- Ti$_4$C$_3$Se (space group Cmmm): ML-DFT-r2SCAN resistivity ρ at 300 K 23.8 micro-ohm cm
- SiGe(001) with a TaGe$_2$ overlayer: ML-DFT-r2SCAN interfacial energy γ 1.25 J/m^2
- Pd (space group Fm$\bar{3}$m), zirconium dissolved at low concentration: ML-DFT-r2SCAN solution energy relative to the elemental solute -3.67 eV
- tetragonal SrMoO$_4$(101) on a rhombohedral B$_6$P(01$\bar{1}$2) substrate: ML-r²SCAN+rVV10 with HSE06 band edges barrier height for holes going from SrMoO$_4$ to B$_6$P -3.07 eV